Machine-learning estimates, not calculations

{"formula": "HfO2", "sg": "Pca21", "case": "nearest-neighbor pair of a tellurium atom occupying an oxygen site and a scandium atom occupying a hafnium site", "xc": "surrogate HSE06", "binding energy (positive if they attract) (Fermi level at the host's own trapped hole's level) [eV]": 1.86}
{"formula": "4H-SiC", "sg": "P63mc", "case": "S in place of one C atom next to an extra, interstitial Cr atom", "xc": "ML-estimated HSE06", "binding energy of the neutral pair [eV]": 1.19}